crystal  space group  functional  electrical resistivity at 300 K [micro-ohm cm]
Ta6Co3Re2Ni5  P-1  ML-PBEsol  94
Ni4Si3As  I422  ML-r²SCAN  19.1
GdFeAl4  Cmcm  ML-PBEsol  44.3
ErHf10Zr2B6  I4/mmm  ML-r²SCAN  84
orthorhombic CsBa4Ge5  Cmcm  ML-r²SCAN  149
hexagonal CaCe2N3  P63/mmc  ML-PBEsol  140
tetragonal Sc2Pd3Rh2Au8  I4/mmm  ML-PBEsol  15.9
tetragonal BaNiZn  P4/nmm  ML-r²SCAN  40.9
cubic Er3Ni6Ga2  Im-3m  ML-r²SCAN  95
triclinic Sc2TaMn2InGeTe2  P-1  ML-r²SCAN  143
triclinic Ti4SnGe3Te4  P1  ML-r²SCAN  44.0
monoclinic Cs2Sr2Zn2Bi2As5  Cm  ML-PBEsol + spin-orbit coupling  94
Ba8NiAgAu2  P2/m  ML-PBEsol  66
tetragonal Sc2IrAg  I-42m  ML-PBEsol  18.6
hexagonal Ni2Pt2H  P6/mmm  ML-PBEsol  7.2
Fe2Ni5B2Te2Mo8  Fd-3m  ML-r²SCAN  130